Crystal  Space group  Case  Functional  Remark  Result
Cs (100)/Co2FeAl (110)  -  -  ML-r2SCAN+rVV10  this method failed a lab check  work of separation 0.98 J/m²
Pd6Ga2P  P-62m, hexagonal  -  ML-DFT-PBEsol  -  energy of formation -0.61 eV per atom
Ga2MgIn  Pmmn, orthorhombic  -  ML-r2SCAN+rVV10  -  shear modulus 15.8 GPa
SrZn8Cd7Te4Se12  P1  (131) surface  ML-DFT (r2SCAN)  -  surface energy 0.34 J/m²